Estimated by a model fitted to DFT

Formula  Theory  Remark  Work of separation [J/m²]
interface between nickel monoaluminide (110) and niobium pentoxide (110) (B-type pentoxide type)  ML-estimated r2SCAN+rVV10  this method failed a lab check: a work of adhesion's change between two substrates  0.95
hexagonal ruthenium(10-10) covered by cubic ZrMo2(100)  ML-estimated r2SCAN+rVV10  -  5.39
interface between aluminum(111) and iridium monosilicide (011) (MnP type)  ML-estimated r2SCAN+rVV10  this method has passed no lab check, and failed one on pairs that react  2.6
interface between lithium(110) and yttrium disilicate (110) (thortveitite type)  ML-estimated r2SCAN+rVV10  this method failed a lab check: a work of adhesion's change between two substrates  1.21
tetragonal FeNi(001) covered by oP10-CrB4(101)  ML-estimated r2SCAN+rVV10  -  4.49
cubic silicon(111) covered by monoclinic Ta2Se3(10-1)  ML-estimated r2SCAN+rVV10  this method failed a lab check: work of separation  1.15
rhombohedral AgScO2(0001) covered by hexagonal SrAs(10-10)  ML-estimated r2SCAN+rVV10  -  2.13
C2/m MnPS3(001) on P21/m V2O5(001)  ML-estimated r2SCAN+rVV10  -  0.22
Cmcm HfGe2(001) on Pm-3m RuAl(111)  ML-estimated r2SCAN+rVV10  -  4.09
orthorhombic palladium monogermanide (011) covered by orthorhombic Pd3Te2(010)  ML-estimated r2SCAN+rVV10  -  1.92
rhombohedral calcium hexafluoroplatinate (01-12) covered by rhombohedral zirconium dichloride (0001)  ML-estimated r2SCAN+rVV10  -  0.33
orthorhombic platinum silicide (100) covered by tetragonal dihafnium silicide (211)  ML-estimated r2SCAN+rVV10  -  3.61